Surrogate-model predictions

Formula, Method, Work of separation [J/m²]
film of Ti3O(10-10) [P-31c] on FeB(001) [Pnma], estimated r²SCAN+rVV10, 3.5
film of Cu2HgGeS4(001) [I-42m] on HfO2(001) [P4_2/nmc], estimated r²SCAN+rVV10, 0.4
P4/mmm MnPt(101) on Fd-3m ScNi2(110), estimated r²SCAN+rVV10, 3.8
film of TaB2(10-12) [P6/mmm] on V(110) [Im-3m], estimated r²SCAN+rVV10, 5.8